At the ML-r2SCAN+rVV10 level, a-Al$_{22}$Te$_{60}$Se$_{18}$ (remark: a learned potential made the glass) shows a formation energy per atom (E$_{form}$) of -0.26 eV atom⁻¹.
According to ML-r2SCAN+rVV10, a-(HfO$_{2}$)$_{0.548}$(TiO$_{2}$)$_{0.376}$(Y$_{2}$O$_{3}$)$_{0.075}$ (remark: a learned potential made the glass) has a formation energy per atom (E$_{form}$) of -3.63 eV atom⁻¹.
At the ML-r2SCAN+rVV10 level, a-Nb$_{10}$Ge$_{43}$Sb$_{47}$ (remark: a learned potential made the glass) shows a formation energy per atom (E$_{form}$) of 0.14 eV atom⁻¹.
At the ML-r2SCAN+rVV10 level, a-(In$_{2}$O$_{3}$)$_{0.595}$(SnO$_{2}$)$_{0.264}$(B$_{2}$O$_{3}$)$_{0.058}$(MgO)$_{0.083}$ (remark: a learned potential made the glass) shows a formation energy per atom (E$_{form}$) of -1.87 eV atom⁻¹.
According to ML-r2SCAN+rVV10, a-Ge$_{24}$As$_{33}$Se$_{14}$S$_{29}$ (remark: a learned potential made the glass) has a formation energy per atom (E$_{form}$) of -0.10 eV atom⁻¹.
At the ML-r2SCAN+rVV10 level, amorphous Zn67Zr23In10 oxide (remark: a learned potential made the glass) shows a formation energy per atom (E$_{form}$) of -2.18 eV atom⁻¹.
At the ML-r2SCAN+rVV10 level, amorphous Hf36Si43Te17Se4 (remark: a learned potential made the glass) shows a formation energy per atom (E$_{form}$) of -0.47 eV atom⁻¹.
According to ML-r2SCAN+rVV10, a-(Ta$_{2}$O$_{5}$)$_{0.55}$(SrO)$_{0.45}$ (remark: a learned potential made the glass) has a formation energy per atom (E$_{form}$) of -3.16 eV atom⁻¹.
According to ML-r2SCAN+rVV10, a-Al$_{34}$Te$_{16}$Se$_{50}$ (remark: a learned potential made the glass) has a formation energy per atom (E$_{form}$) of -0.67 eV atom⁻¹.
According to ML-r2SCAN+rVV10, a-Ga$_{21}$Sb$_{30}$Se$_{49}$ (remark: a learned potential made the glass) has a formation energy per atom (E$_{form}$) of -0.35 eV atom⁻¹.
At the ML-r2SCAN+rVV10 level, a-Ti$_{15}$N$_{48}$O$_{37}$ (2.116 g/cc) (remark: a learned potential made the glass) shows a formation energy per atom (E$_{form}$) of -1.41 eV atom⁻¹.
At the ML-r2SCAN+rVV10 level, a-(Bi$_{2}$O$_{3}$)$_{0.681}$(SiO$_{2}$)$_{0.276}$(Al$_{2}$O$_{3}$)$_{0.043}$ (remark: a learned potential made the glass) shows a formation energy per atom (E$_{form}$) of -1.72 eV atom⁻¹.
According to ML-DFT-r2SCAN, amorphous Fe82B14Co4 (remark: a learned potential made the glass) has a formation energy per atom (E$_{form}$) of 0.06 eV atom⁻¹.
At the ML-r2SCAN+rVV10 level, a-La$_{0.54}$P$_{0.35}$Y$_{0.11}$O$_{1.064}$N$_{0.524}$ (remark: a learned potential made the glass) shows a formation energy per atom (E$_{form}$) of -2.80 eV atom⁻¹.
At the ML-DFT-r2SCAN level, amorphous Fe$_{78}$Sc$_{15}$Mo$_{7}$ alloy (remark: a learned potential made the glass) shows a formation energy per atom (E$_{form}$) of 0.13 eV atom⁻¹.
According to ML-r2SCAN+rVV10, a-(B$_{2}$O$_{3}$)$_{0.333}$(GeO$_{2}$)$_{0.52}$(SiO$_{2}$)$_{0.147}$ (remark: a learned potential made the glass) has a formation energy per atom (E$_{form}$) of -2.24 eV atom⁻¹.
According to ML-r2SCAN+rVV10, a-Si$_{4}$Te$_{52}$Se$_{44}$ (remark: a learned potential made the glass) has a formation energy per atom (E$_{form}$) of 0.05 eV atom⁻¹.
According to ML-r2SCAN+rVV10, amorphous O85N9Si6 at 2.513 g/cm³ (remark: a learned potential made the glass) has a formation energy per atom (E$_{form}$) of -0.79 eV atom⁻¹.
According to ML-DFT-r2SCAN, amorphous Fe81B14Zr5 (remark: a learned potential made the glass) has a formation energy per atom (E$_{form}$) of 0.05 eV atom⁻¹.
According to ML-r2SCAN+rVV10, a-(CaO)$_{0.83}$(Na$_{2}$O)$_{0.17}$ (remark: a learned potential made the glass) has a formation energy per atom (E$_{form}$) of -2.59 eV atom⁻¹.
According to ML-r2SCAN+rVV10, amorphous Zr73H27 at 2.528 g/cm³ (remark: a learned potential made the glass) has a formation energy per atom (E$_{form}$) of -0.10 eV atom⁻¹.
At the ML-DFT-r2SCAN level, amorphous W$_{75}$Co$_{19}$B$_{6}$ alloy (remark: a learned potential made the glass) shows a formation energy per atom (E$_{form}$) of 0.31 eV atom⁻¹.
According to ML-r2SCAN+rVV10, a-Al$_{0.82}$Ca$_{0.18}$O$_{0.69}$N$_{0.48}$ (remark: a learned potential made the glass) has a formation energy per atom (E$_{form}$) of -2.43 eV atom⁻¹.
According to ML-r2SCAN+rVV10, a-(HfO$_{2}$)$_{0.953}$(Nb$_{2}$O$_{5}$)$_{0.047}$ (remark: a learned potential made the glass) has a formation energy per atom (E$_{form}$) of -3.65 eV atom⁻¹.
At the ML-DFT-r2SCAN level, amorphous Co$_{72}$Nb$_{7}$B$_{21}$ alloy (remark: a learned potential made the glass) shows a formation energy per atom (E$_{form}$) of 0.00 eV atom⁻¹.
According to ML-r2SCAN+rVV10, amorphous Ge51Sc10Sb20As19 (remark: a learned potential made the glass) has a formation energy per atom (E$_{form}$) of -0.05 eV atom⁻¹.
At the ML-r2SCAN+rVV10 level, a-Si$_{0.91}$B$_{0.09}$O$_{1.124}$N$_{0.554}$ (remark: a learned potential made the glass) shows a formation energy per atom (E$_{form}$) of -2.20 eV atom⁻¹.
At the ML-r2SCAN+rVV10 level, a-(SiO$_{2}$)$_{0.395}$(Ta$_{2}$O$_{5}$)$_{0.191}$(HfO$_{2}$)$_{0.289}$(Al$_{2}$O$_{3}$)$_{0.125}$ (remark: a learned potential made the glass) shows a formation energy per atom (E$_{form}$) of -3.16 eV atom⁻¹.
According to ML-DFT-r2SCAN, amorphous Al55Co18Hf27 (remark: a learned potential made the glass) has a formation energy per atom (E$_{form}$) of -0.26 eV atom⁻¹.
According to ML-DFT-r2SCAN, amorphous Co64Hf22Nb14 (remark: a learned potential made the glass) has a formation energy per atom (E$_{form}$) of -0.04 eV atom⁻¹.
According to ML-r2SCAN+rVV10, amorphous Sn72Ta18Ti7Zr3 oxide (remark: a learned potential made the glass) has a formation energy per atom (E$_{form}$) of -2.15 eV atom⁻¹.
At the ML-r2SCAN+rVV10 level, a-B$_{0.61}$Si$_{0.39}$O$_{1.032}$N$_{0.442}$ (remark: a learned potential made the glass) shows a formation energy per atom (E$_{form}$) of -2.11 eV atom⁻¹.